1. InGaP (62.5% In)/InAlP (50% In) interface grown on In0.9375Al0.0625P(001): ML-HSE06 with spin–orbit coupling (remark: this method failed a lab check) electron barrier from the first layer into the second 0.21 eV
2. GaPSb (81.25% Sb)/AlGaAs (43.75% Al) interface grown on GaP(110): ML-HSE06 with spin–orbit coupling (remark: this method failed a lab check) electron barrier from the first layer into the second 0.37 eV
3. Al0.4375Ga0.5625As0.4375P0.5625/Al0.9375Ga0.0625P on In0.875Al0.125As(001): ML-HSE06 with spin–orbit coupling (remark: this method failed a lab check) electron barrier from the first layer into the second -0.16 eV
4. AlGaAs (93.75% Al)/In0.4375Al0.1875Ga0.375As interface grown on In0.9125Al0.0875As(001): ML-HSE06 with spin–orbit coupling (remark: this method failed a lab check) electron barrier from the first layer into the second -0.48 eV